Properties predicted by machine learning for materials that may not exist (not simulated directly)

Ba2Ga2O5 in P4/mmm, at 300 K
functional: ML-r²SCAN
isotopically pure lattice thermal conductivity: 3.16 W/(m K)

Sc2SeS2 in R-3m, temperature: 300
functional: ML-r²SCAN+rVV10
mean lattice thermal conductivity with one isotope of each element at 300 K by the Boltzmann equation in r2SCAN: 8.8 W/(m K)

potassium metaplumbate in Cmc2$_1$
functional: ML-r²SCAN
mean lattice thermal conductivity with one isotope of each element at 300 K by the Boltzmann equation in r2SCAN: 1.76 W/(m K)

Mg$_2$CdTeS$_2$ in Cmc2$_1$, at 300 kelvin
functional: ML-r²SCAN+rVV10
isotopically pure lattice thermal conductivity: 5.2 W/(m K)

SrB2S4 in P21/c, at 300 K
functional: ML-r²SCAN+rVV10
isotopically pure lattice thermal conductivity: 2.38 W/(m K)

CaCTeO$_5$ in Pbca, at 300 kelvin
functional: ML-r²SCAN
isotopically pure lattice thermal conductivity: 1.74 W/(m K)

ordered K$_{0.2}$Rb$_{1.2}$Li$_{0.6}$As in P1, at 300 kelvin
functional: ML-r²SCAN+rVV10
isotopically pure lattice thermal conductivity: 0.50 W/(m K)

Ca$_5$Pt$_2$O$_9$ in P321, at 300 kelvin
functional: ML-r²SCAN
isotopically pure lattice thermal conductivity: 2.39 W/(m K)

Nd$_3$NiAlS$_7$ in P6$_3$, at 300 kelvin
functional: ML-r²SCAN
isotopically pure lattice thermal conductivity: 1.82 W/(m K)

Sr$_4$NdSmSb$_2$O$_{12}$ in P$\bar{6}$2c, temperature: 300
functional: ML-r²SCAN
mean lattice thermal conductivity with one isotope of each element at 300 K by the Boltzmann equation in r2SCAN: 1.60 W/(m K)

Sr$_6$BiFe(LaO$_3$)$_6$ in C2/c, at 300 kelvin
functional: ML-r²SCAN+U
isotopically pure lattice thermal conductivity: 1.77 W/(m K)

BaPbHf$_2$Ge$_3$O$_{12}$ in P2$_1$2$_1$2$_1$, at 300 kelvin
functional: ML-r²SCAN
isotopically pure lattice thermal conductivity: 0.92 W/(m K)

ReSeS in F-43m, at 300 K
functional: ML-r²SCAN
isotopically pure lattice thermal conductivity: 17.7 W/(m K)

MnGeTe$_2$Pb$_2$Se$_2$ in R3m, temperature: 300
functional: ML-r²SCAN
mean lattice thermal conductivity with one isotope of each element at 300 K by the Boltzmann equation in r2SCAN: 0.77 W/(m K)

Mg$_3$ScSnTe$_3$Se$_3$ in P1, at 300 kelvin
functional: ML-r²SCAN+rVV10
isotopically pure lattice thermal conductivity: 2.40 W/(m K)

Ca$_2$TeAt$_2$ in P$\bar{3}$m1, temperature: 300
functional: ML-r²SCAN+rVV10
mean lattice thermal conductivity with one isotope of each element at 300 K by the Boltzmann equation in r2SCAN: 1.90 W/(m K)

KAgMgS2 in P2/c, at 300 K
functional: ML-r²SCAN+rVV10
isotopically pure lattice thermal conductivity: 1.03 W/(m K)

GeSnMoO6 in P42nm, at 300 K
functional: ML-r²SCAN+U
isotopically pure lattice thermal conductivity: 18.2 W/(m K)

ordered Ba$_{0.2}$Ca$_{0.8}$Te in I4/mmm
functional: ML-r²SCAN+rVV10
mean lattice thermal conductivity with one isotope of each element at 300 K by the Boltzmann equation in r2SCAN: 4.8 W/(m K)

ordered Ba$_2$BI$_{0.5}$Br$_{0.5}$N$_2$ in P2$_1$/m, at 300 kelvin
functional: ML-r²SCAN
isotopically pure lattice thermal conductivity: 0.90 W/(m K)

orthorhombic lithium magnesium nitride
functional: ML-r²SCAN
mean lattice thermal conductivity with one isotope of each element at 300 K by the Boltzmann equation in r2SCAN: 10.5 W/(m K)

Sr$_3$ScIrO$_6$ in R$\bar{3}$c
functional: ML-r²SCAN
mean lattice thermal conductivity with one isotope of each element at 300 K by the Boltzmann equation in r2SCAN: 6.6 W/(m K)

Ag3(AsF6)Br2 in C2/m, at 300 K
functional: ML-r²SCAN
isotopically pure lattice thermal conductivity: 0.47 W/(m K)

Cd$_4$Co$_6$O$_{12}$Te in I$\bar{4}$3m, at 300 kelvin
functional: ML-r²SCAN
isotopically pure lattice thermal conductivity: 5.9 W/(m K)

Ca$_3$ScPdO$_6$ in P1, at 300 kelvin
functional: ML-r²SCAN+U
isotopically pure lattice thermal conductivity: 3.8 W/(m K)

Ba4Hf3O10 in I4/mmm, at 300 K
functional: ML-r²SCAN
isotopically pure lattice thermal conductivity: 4.4 W/(m K)

Ba$_8$Sr$_7$Ca$_8$CuS$_8$O$_{48}$ in Cc, at 300 kelvin
functional: ML-r²SCAN
isotopically pure lattice thermal conductivity: 1.13 W/(m K)

Ce2HfSn3O12 in P-42m, at 300 K
functional: ML-r²SCAN
isotopically pure lattice thermal conductivity: 6.7 W/(m K)

Cu$_2$CdSnTe$_2$S$_2$ in C2, at 300 kelvin
functional: ML-r²SCAN
isotopically pure lattice thermal conductivity: 4.3 W/(m K)

Mg2SnS4 in Pnma, at 300 K
functional: ML-r²SCAN
isotopically pure lattice thermal conductivity: 2.91 W/(m K)

B16PoSe15 in Cm, at 300 K
functional: ML-r²SCAN
isotopically pure lattice thermal conductivity: 34 W/(m K)

K2ZnSnSe4 in I-42m, at 300 K
functional: ML-r²SCAN+rVV10
isotopically pure lattice thermal conductivity: 1.85 W/(m K)